Machine-learning estimates for materials that may not exist

With ML-r2SCAN+U, we obtain for Lu2NiSnO6 (space group P21/c, monoclinic) (T = 300 K) a percentage contribution of four-phonon processes to the scattering of heat-carrying phonons of 12.6.
With ML-DFT (r2SCAN), we obtain for Gd2O2S (space group R3) (at 300 K) a percentage contribution of four-phonon processes to the scattering of heat-carrying phonons of 3.27.
With ML-DFT (r2SCAN), we obtain for Cs2YScO4 (space group P4/nmm, tetragonal) (T = 300 K) a percentage contribution of four-phonon processes to the scattering of heat-carrying phonons of 11.6.
Calculations on LiGa6Ag5Te10O2 (space group P-1, triclinic) (T = 300 K) with ML-r2SCAN+rVV10 yield a percentage contribution of four-phonon processes to the scattering of heat-carrying phonons of 25.4.